Neural-network predictions (not calculations):

When amorphous SiHfON (34.8 at.% Si, 6.6 at.% Hf, 10 at.% O and 48.6 at.% N) is calculated with ML-r2SCAN+rVV10 (remark: a learned potential made the glass), the Young's modulus is 207 GPa.

We ran ML-r2SCAN+rVV10 on amorphous Te18Zr6Se76 (remark: a learned potential made the glass) and found that its Young's modulus is 15.6 GPa.

We ran ML-r2SCAN+rVV10 on amorphous SnBON (29.6 at.% Sn, 8.3 at.% B, 42.8 at.% O and 19.2 at.% N) (remark: a learned potential made the glass) and found that its Young's modulus is 97 GPa.

We ran ML-r2SCAN+rVV10 on amorphous ZrON (37.1 at.% Zr, 40.3 at.% O and 22.6 at.% N) (remark: a learned potential made the glass) and found that its Young's modulus is 150 GPa.

We ran ML-r2SCAN+rVV10 on amorphous Sb-Te-Ga-Ge (43 at.% Te, 7 at.% Ga and 6 at.% Ge, balance Sb) (remark: a learned potential made the glass) and found that its Young's modulus is 24.7 GPa.

We ran ML-r2SCAN+rVV10 on amorphous titanium silicon lanthanum oxide (Si/(Ti+Si+La) = 0.31, La/(Ti+Si+La) = 0.16) (remark: a learned potential made the glass) and found that its Young's modulus is 92 GPa.

When amorphous Hf75Zr16Ba9 oxide is calculated with ML-r2SCAN+rVV10 (remark: a learned potential made the glass), the Young's modulus is 129 GPa.

When amorphous Se-Ga-S (43 at.% Ga and 13 at.% S, balance Se) is calculated with ML-r2SCAN+rVV10 (remark: a learned potential made the glass), the Young's modulus is 43.0 GPa.

We ran ML-r2SCAN+rVV10 on amorphous Ta69Si14Sr10Zr7 oxide (remark: a learned potential made the glass) and found that its Young's modulus is 84 GPa.

We ran ML-r2SCAN+rVV10 on amorphous tantalum silicon titanium oxide (Si/(Ta+Si+Ti) = 0.19, Ti/(Ta+Si+Ti) = 0.12) (remark: a learned potential made the glass) and found that its Young's modulus is 87 GPa.

We ran ML-DFT (r2SCAN) on amorphous Zr55Si25Ti12Co8 (remark: a learned potential made the glass; the modulus is about 15% above a fully relaxed glass's) and found that its Young's modulus is 113 GPa.

When amorphous Co-B-Si-Ta (22 at.% B, 21 at.% Si and 9 at.% Ta, balance Co) is calculated with ML-DFT (r2SCAN) (remark: a learned potential made the glass; the modulus is about 15% above a fully relaxed glass's), the Young's modulus is 208 GPa.